crystal, theory, remark, conduction band discontinuity ΔEc (positive if higher in CdTe₀.₃₇₅Se₀.₆₂₅) [eV]
"InₓGa₁₋ₓAs (x = 0.25)/CdTe₁₋ₓSeₓ (x = 0.625) interface, pseudomorphic on Ge(110)", ML-HSE06+SOC, this method failed a lab check, -0.29